Estimates for ideal, clean interfaces

surrogate r²SCAN+rVV10 gives Ag(001) bonded to Sc-terminated ScB2(11−21) (remark: this method has passed no lab check, and failed one on pairs that react) an interfacial cleavage energy of 1.8 J/m². surrogate r²SCAN+rVV10 gives an orthorhombic YSi(001)/cubic NiAl(110) junction a work of separation (WoS) of 2.3 J/m². surrogate r²SCAN+rVV10 predicts that a tetragonal Mo3B2(100)/tetragonal FeGa3(001) junction (remark: this method failed a lab check: work of separation) has a work of separation (WoS) of 4.3 J/m². surrogate r²SCAN+rVV10 predicts that an orthorhombic AlInN2(110) [wurtzite (10-10)]/tetragonal La2Pd2O5(100) junction has a work of separation (WoS) of 2.1 J/m². surrogate r²SCAN+rVV10 gives P-42m AgIn5Se8(001) on I4/mmm KrF2(101) a work of separation (WoS) of 0.2 J/m². surrogate r²SCAN+rVV10 gives a tetragonal Zr2Ni(211)/tetragonal Ta4N5(100) junction a work of separation (WoS) of 3.9 J/m². surrogate r²SCAN+rVV10 predicts that I4/mcm Ta2B(001) on Im-3m Na(100) has a work of separation (WoS) of 1.3 J/m². surrogate r²SCAN+rVV10 predicts that a tetragonal Sn(100)/hexagonal Pd2Ge(10-10) junction has a work of separation (WoS) of 2.1 J/m². surrogate r²SCAN+rVV10 gives a rhombohedral Bi3Se4(0001)/hexagonal PtSb(10-10) junction a work of separation (WoS) of 0.3 J/m². surrogate r²SCAN+rVV10 predicts that a face-centered cubic Pt(110)/cubic TiCoSb(110) junction (remark: this method failed a lab check: work of separation) has a work of separation (WoS) of 4.2 J/m². surrogate r²SCAN+rVV10 predicts that Pm-3m NiAl(110) on Imma BaPbO3(121) (remark: this method failed a lab check: work of separation) has a work of separation (WoS) of 3.2 J/m². surrogate r²SCAN+rVV10 gives I4/mmm TiAl3(001) on Fd-3m Si(111) (remark: this method failed a lab check: work of separation) a work of separation (WoS) of 3 J/m².